Estimates for ideal, clean interfaces

Compound & Method & Remark & W$_{sep}$ [J/m^2] \\
\hline
MgPd(110) [Pm$\bar{3}$m]/RbErS$_{2}$(0001) [R$\bar{3}$m] & ML-r2SCAN+rVV10 & this method failed a lab check: work of separation & 0.29 \\
VH$_{2}$(110) [Fm$\bar{3}$m]/SiC(100) [F$\bar{4}$3m] & ML-r2SCAN+rVV10 & this method failed a lab check: work of separation & 3.9 \\
P213 CoSi(110) on I41/amd Mo2N(001) & ML-r2SCAN+rVV10 & - & 3.26 \\
LaYO$_{3}$(100) [Pnma]/CuRhO$_{2}$(11$\bar{2}$0) [R$\bar{3}$m] & ML-r2SCAN+rVV10 & - & 1.78 \\
Bi(0001)/diamond-type C(111) interface & ML-r2SCAN+rVV10 & this method failed its lab check & 0.39 \\
W(110) [Pm$\bar{3}$n]/CoAl(110) [Pm$\bar{3}$m] & ML-r2SCAN+rVV10 & - & 4.57 \\
CuSe$_{2}$(001) [Pnnm]/YCuS$_{2}$(100) [Pnma] & ML-r2SCAN+rVV10 & this method failed a lab check: work of separation & 0.88 \\
Rh(111)/Zr-terminated Zr$_{2}$SnC(0001) interface & ML-r2SCAN+rVV10 & this method has passed no lab check, and failed one on pairs that react & 5.44 \\
Rh$_{2}$P(100) [Fm$\bar{3}$m]/Ba$_{2}$NF(10$\bar{1}$4) [R$\bar{3}$m] & ML-r2SCAN+rVV10 & this method failed a lab check: work of separation & 2.51 \\
PtSn$_{2}$(110) [Fm$\bar{3}$m]/Na$_{2}$PtO$_{2}$(010) [Immm] & ML-r2SCAN+rVV10 & this method failed a lab check: work of separation & 0.97 \\
Sn(100)/Si-terminated RuSi(111) interface & ML-r2SCAN+rVV10 & this method has passed no lab check, and failed one on pairs that react & 1.57 \\
Pm-3m MgAg(110) on Pm-3m NiAl(110) & ML-r2SCAN+rVV10 & - & 2.45 \\
Sc$_{2}$Te$_{3}$(001) [Fddd]/Sb$_{2}$Se$_{3}$(100) [Pnma] & ML-r2SCAN+rVV10 & - & 0.37 \\
Fm-3m CaF2(110) on Fm-3m K2Se(111) & ML-r2SCAN+rVV10 & - & 0.37 \\
Fd-3m Si(100) on I-42m Cu2CdGeTe4(001) & ML-r2SCAN+rVV10 & - & 1.31 \\
Sr$_{2}$PdO$_{3}$(001) [Immm]/CaIn$_{2}$P$_{2}$(10$\bar{1}$0) [P6$_{3}$/mmc] & ML-r2SCAN+rVV10 & - & 0.76 \\